Estimates, from a fitted model

For each compound: ML-estimated Debye temperature [K]; ML-estimated thermal conductivity [W/(m K)]; ML-estimated volume per atom [Å³]; ML-estimated formation energy [eV/at.]; ML-estimated compression modulus [GPa]
Ta<sub>0.86</sub>Hf<sub>0.14</sub>: 241, 29.0, 18.70, -0.03, 177
Al<sub>9</sub>Ni<sub>2</sub>Ce: 440, 25.5, 16.83, -0.44, 97
Ca<sub>2</sub>CuTe<sub>0.23</sub>W<sub>0.77</sub>O<sub>6</sub>: 439, 2.18, 11.73, -2.44, 139
PtGdGe<sub>2</sub>: 263, 12.0, 19.34, -0.89, 116
Mg<sub>0.92</sub>Pb<sub>0.08</sub> (P6<sub>3</sub>/mmc): 309, 33.5, 23.3, -0.05, 35.8
Ni<sub>3</sub>HoDyGd: 225, 19.3, 20.0, -0.39, 75
Ru<sub>2</sub>PrP<sub>2</sub> (I4/mmm): 355, 11.9, 16.81, -1.06, 103
MgNi3Ta: 319, 13.8, 13.34, -0.27, 166
PrMg6: 333, 24.6, 25.0, -0.09, 39.9
TmHfSn: 233, 11.3, 24.4, -0.63, 83
TlPd<sub>2</sub>: 195, 28.9, 16.81, -0.30, 127
Hg<sub>3</sub>Zr<sub>2</sub>Rb<sub>3</sub>F<sub>17</sub>: 204, 0.76, 16.12, -2.92, 41.8
ZrAsNi: 365, 8.3, 15.24, -0.98, 150
Mn<sub>2</sub>CsAs<sub>2</sub>: 209, 1.91, 25.6, -0.53, 28.3
Nd2Ni3Si9: 484, 21.3, 16.04, -0.57, 121
Al<sub>6</sub>La<sub>3</sub>F<sub>20</sub>: 301, 1.92, 14.55, -3.65, 39.8